Compound	Symmetry	Method	Δn
SrZrF6	P21/m	ML-HSE06	0.028
MnN4H8Cl2 (bis(hydrazine)manganese(II) chloride)	C2/m	ML-r²SCAN+rVV10 and HSE06	0.082